Machine-learning estimates (not first-principles results):

| formula | space group | system | functional | remark | result |
|---|---|---|---|---|---|
| BiS4Sc6 | P6_3/mmc | - | ML-r²SCAN+rVV10 | - | estimated band gap 0.00 eV |
| LaPdZn4 | Pmma | - | ML-DFT-r2SCAN | - | plasma frequency 3.95 eV |
| MoSi2N4 monolayer/lead(110) interface | - | - | ML-r²SCAN+rVV10 with HSE06 band edges | this method failed a lab check | electron barrier 0.12 eV |
| ordered Cs2RuI0.5Br5Cl0.5 | C2 | - | ML-r²SCAN+rVV10 | - | electron effective mass 10.2 electron masses |
| Ba5Pd4S | P-4m2 | (116) surface | ML-r²SCAN+rVV10 | - | surface energy 0.61 J/m² |
| Fe2S | P4/nmm | - | ML-r²SCAN+rVV10 | - | shear modulus 34.4 GPa |
| crystalline Hf3MoN4/amorphous hafnium oxide gate stack | - | - | ML-DFT-r2SCAN | a learned potential made the glass; this method failed a lab check | effective work function 3.70 eV |
| Ba0.5Sr0.5Sn0.5Ge0.5O3/lead metastannate interface, coherently strained to (001)-oriented PbSnO3 | - | - | an ML model of a dielectric-dependent hybrid + spin-orbit coupling | this method failed a lab check | hole barrier from the first layer into the second -0.68 eV |
| β-AlIn0.25Ga0.75O3/β-(Al0.75Ga0.25)2O3 interface, coherently strained to (010)-oriented β-Al1.25Ga0.75O3 | - | - | an ML model of a dielectric-dependent hybrid + spin-orbit coupling | this method failed a lab check | hole barrier from the first layer into the second 0.10 eV |
| Ca3Y6Te6P4S20 | P2/m | - | ML-r²SCAN and r²SCAN+rVV10 | - | static dielectric constant 11.5 |
| Sr2Pt2In | C2/c | - | ML-DFT-r2SCAN | - | shear modulus 30.4 GPa |
| SiOF2 | Pbcm | - | ML-r²SCAN+rVV10 | - | electron effective mass 0.61 electron masses |
| potassium tantalate/K0.5Ag0.5Ta0.5Sb0.5O3 interface, coherently strained to (001)-oriented AgNbO3 | - | - | an ML model of a dielectric-dependent hybrid + spin-orbit coupling | this method failed a lab check | hole barrier from the first layer into the second -0.12 eV |
| BaMoO6Ta2 | P-62m | - | ML-DFT-HSE06 | - | estimated band gap 2.23 eV |
| non-crystalline Te0.51S0.45Sb0.04 | - | - | ML-r²SCAN with HSE06's shift | a learned potential made the glass; this method failed a lab check | estimated Tauc gap 0.71 eV |
| InN5Zr3 | Pm | interstitial N diffusion, path: the easiest | ML-HSE06 on a learned potential's paths | - | migration barrier 1.35 eV |
| GaPSiSr2 | P2_1/m | La atom occupying a Sr lattice site | ML-r²SCAN+rVV10 with HSE06 band edges | further charges may be stable | transition level above valence band (+1/0) 0.40 eV |
| non-crystalline Al0.46B0.27Si0.27O1.64 | - | - | ML-r²SCAN+rVV10 | a learned potential made the glass | formation energy -2.93 eV/atom |
| Rb2Sc2Se6U | P-1 | - | ML-r²SCAN+rVV10 | - | electron effective mass 9.6 electron masses |
| Pb7RuSn8Te16 | P-1 | - | ML-DFT-r2SCAN | - | estimated band gap 0.04 eV |
| Mn2Sn7Y3 | Cmmm | (201) face | ML-DFT-PBEsol | - | surface energy 0.91 J/m² |
| AlLi2MgSbSn | R3m | - | ML-DFT-HSE06 | - | estimated band gap 0.51 eV |
| AlCeO8V2 | P-3m1 | - | ML-r²SCAN+U | - | hole mass 27.2 m_e |
| MnP-structured platinum silicide (111) covered by lanthanum(001) | - | - | ML-r²SCAN+rVV10 | this method failed a lab check | work of separation 3.21 J/m² |
| boron phosphide (110) contacted by magnesium diboride (0001) | - | - | ML-r²SCAN+rVV10 with HSE06 band edges | this method failed a lab check | electron barrier 1.23 eV |
| silicon carbide | P2_1/c | (10-2) face | ML-DFT-r2SCAN | - | surface energy 2.61 J/m² |
| La0.5Y0.5ScO3/K0.5Na0.5SbO3 interface, coherently strained to (001)-oriented Ba0.5Pb0.5TiO3 | - | - | an ML model of a dielectric-dependent hybrid + spin-orbit coupling | this method failed a lab check | electron barrier from the first layer into the second -4.04 eV |
| ordered Cd0.25Zn0.75Te | P-43m | Li atom occupying a Cd lattice site | ML-r²SCAN+rVV10 with HSE06 band edges | further charges may be stable | transition level above valence band (0/-1) 0.07 eV |
| Se | P63/mmc | dilute Al solute | ML-r²SCAN+rVV10 | - | heat of solution from its element -1.12 eV |
| As2MnSr | P4/nmm | (001) face | ML-DFT-r2SCAN | - | work function 4.55 eV |
| S5SbSc2 | P-3m1 | - | ML-r²SCAN+rVV10 | - | estimated band gap 0.00 eV |
| Ba3MgO6Pt | R-3c | O monovacancy | ML-r²SCAN with HSE06 band edges | further charges may be stable | transition level above valence band (+1/0) 1.32 eV |